crystal & space group & functional & interband imaginary permittivity ε″ at 5 eV \\
\hline
Al2Au8Te & C2/m & ML-r²SCAN & 5.2 \\
AlSc3Er2 & Cmmm & ML-r²SCAN & 5.3 \\
Nb2HfSi2 & P4/mbm & ML-r²SCAN & 11 \\
ScBi2Ba3O9 & P-3m1 & ML-r²SCAN & 2.2 \\
Bi2Cu2ZnO4Ir2 & I4/mmm & ML-r²SCAN+rVV10 & 7.2 \\
V5As & Cmmm & ML-r²SCAN & 10 \\
Al3TiRh6Ca & P-6m2 & ML-r²SCAN & 6.9 \\
Au8In2Zn3Ti3Ca4 & P2_1 & ML-r²SCAN & 6.6 \\